Crystal, Symmetry, System, Method, Remark, Result
"InxGa1−xAs (x = 0.75)/InxAl1−xAs (x = 0.5625) heterostructure, (110) orientation, at the in-plane lattice constant of Ge", -, -, ML-HSE06 + SOC, this method failed a lab check, electron barrier from the first layer into the second 0.4 eV
Sr2P2O7, Imma, -, an ML model of an optimally tuned hybrid with spin-orbit coupling, -, estimated band gap 8.2 eV
Y3ScO6, Ia-3, -, ML-r2SCAN, -, electronic permittivity by r2SCAN 3.9
O12H8Br2FeN4, Pnnm, "(010) surface, from the bulk band edges", ML-r2SCAN+rVV10, -, ionization potential 5.2 eV
C14H14Br2O2Se, P-1, -, ML-r2SCAN+rVV10, -, bulk modulus 12 GPa
Ba3MgGe5O14, P321, (10-11) surface plane, ML-r2SCAN, -, surface energy 1.0 J/m2
Dy5Fe2Si3B7, P63/mcm, -, ML-r2SCAN, 4f levels left out, estimated band gap 0.0 eV
Mg3Te2S, P63/mmc, -, ML-TASK, -, estimated band gap 2.6 eV
Cd in the Cu matrix (T = 650 K), -, -, ML-r2SCAN, -, free energy of segregation to grain boundaries -0.5 eV
amorphous Ta36Y34Mo30 oxide, -, -, ML-r2SCAN+rVV10, a learned potential made the glass, Young's modulus 79 GPa
HgCdTe2, P-3, -, ML-r2SCAN, -, formation energy -0.3 eV/atom
AlCrO3, R-3, "neutral oxygen-site vacancy, O-rich", ML-r2SCAN, -, formation energy 6.1 eV